Learned estimates of DFT results (not calculations):

MgNiZrO$_{4}$ [Imma] (300 K) was studied in ML-r2SCAN+U, where its median mean free path of heat carriers equals 115 nm.
Within ML-r2SCAN+rVV10, Cs$_{3}$Lu$_{2}$Br$_{9}$ [R$\bar{3}$c] (300 K) is found to have a median mean free path of heat carriers of 7 nm.
Within ML-r2SCAN+rVV10, SrCeSi2AgSe6 [P-1] (at 300 K) is found to have a median mean free path of heat carriers of 12 nm.
BaNi$_{4}$As$_{6}$ [C2/c] (300 K) was studied in ML-r²SCAN, where its median mean free path of heat carriers equals 45 nm.
Ba$_{2}$TeO [R3m] (300 K) was studied in ML-r2SCAN+rVV10, where its median mean free path of heat carriers equals 15 nm.
aluminum chloride [R$\bar{3}$c] (300 K) was studied in ML-r²SCAN, where its median mean free path of heat carriers equals 19 nm.
Ca$_{3}$Mg$_{3}$W$_{2}$O$_{12}$ [P2$_{1}$3] (300 K) was studied in ML-r²SCAN, where its median mean free path of heat carriers equals 39 nm.
Within ML-r²SCAN, Ba$_{4}$NaNd$_{7}$O$_{15}$ [P4/mmm] (300 K) is found to have a median mean free path of heat carriers of 5 nm.
Ca4SrTe5 [R-3m] (at 300 K) was studied in ML-r2SCAN+rVV10, where its median mean free path of heat carriers equals 31 nm.
Within ML-r²SCAN, SnSb$_{2}$O$_{6}$ [C2/c] (300 K) is found to have a median mean free path of heat carriers of 23 nm.
TaReO$_{6}$ [P2$_{1}$/m] (300 K) was studied in ML-r2SCAN+U, where its median mean free path of heat carriers equals 11 nm.
CsSiSe$_{3}$ [P$\bar{1}$] (300 K) was studied in ML-r2SCAN+rVV10, where its median mean free path of heat carriers equals 9 nm.
Within ML-r²SCAN, PdFeO3 [C2/c] (at 300 K) is found to have a median mean free path of heat carriers of 51 nm.
RbErS$_{2}$ [R$\bar{3}$m] (300 K) was studied in ML-r2SCAN+rVV10, where its median mean free path of heat carriers equals 26 nm.
Cs$_{3}$Rb$_{2}$Rh$_{5}$S$_{10}$ [R$\bar{3}$m] (300 K) was studied in ML-r2SCAN+rVV10, where its median mean free path of heat carriers equals 19 nm.
ilmenite cobalt titanate (300 K) was studied in ML-r2SCAN+U, where its median mean free path of heat carriers equals 49 nm.
Hf$_{2}$TiPd$_{3}$F$_{18}$ [P$\bar{6}$2c] (300 K) was studied in ML-r²SCAN, where its median mean free path of heat carriers equals 11 nm.
Ba$_{4}$Sb$_{2}$O$_{9}$ [P$\bar{3}$c1] (300 K) was studied in ML-r²SCAN, where its median mean free path of heat carriers equals 4 nm.
La$_{2}$B$_{8}$O$_{15}$ [P2/c] (300 K) was studied in ML-r²SCAN, where its median mean free path of heat carriers equals 62 nm.
Mg$_{3}$GeO$_{5}$ [P6$_{3}$/mmc] (300 K) was studied in ML-r²SCAN, where its median mean free path of heat carriers equals 20 nm.
Within ML-r2SCAN+rVV10, Ga2GeTe [I-42d] (at 300 K) is found to have a median mean free path of heat carriers of 109 nm.
Mg4B6O12Te [I-43m] (at 300 K) was studied in ML-r²SCAN, where its median mean free path of heat carriers equals 86 nm.
In$_{3}$GaB$_{4}$P$_{8}$ [Cm] (300 K) was studied in ML-r²SCAN, where its median mean free path of heat carriers equals 354 nm.
Within ML-r²SCAN, Ba$_{2}$CdF$_{6}$ [P$\bar{3}$m1] (300 K) is found to have a median mean free path of heat carriers of 5 nm.
Mg$_{3}$GaCoO$_{6}$ [R3m] (300 K) was studied in ML-r²SCAN, where its median mean free path of heat carriers equals 55 nm.
Within ML-r²SCAN, Ba12BeSi4AsP13 [P1] (at 300 K) is found to have a median mean free path of heat carriers of 70 nm.
Within ML-r2SCAN+rVV10, Sr$_{2}$CaSb$_{2}$ [Amm2] (300 K) is found to have a median mean free path of heat carriers of 14 nm.
ordered InP$_{0.125}$As$_{0.875}$ [F$\bar{4}$3m] (300 K) was studied in ML-r2SCAN+rVV10, where its median mean free path of heat carriers equals 477 nm.
Within ML-r2SCAN+rVV10, CsTmSe$_{2}$ [R$\bar{3}$m] (300 K) is found to have a median mean free path of heat carriers of 18 nm.
Cu$_{2}$CdGeTeS$_{3}$ [Cm] (300 K) was studied in ML-r²SCAN, where its median mean free path of heat carriers equals 115 nm.
Ba$_{5}$Mg$_{3}$Zn$_{5}$Cu$_{2}$S$_{15}$ [P2$_{1}$] (300 K) was studied in ML-r²SCAN, where its median mean free path of heat carriers equals 32 nm.
Within ML-r2SCAN+rVV10, KRbCdGeSe$_{4}$ [I$\bar{4}$] (300 K) is found to have a median mean free path of heat carriers of 11 nm.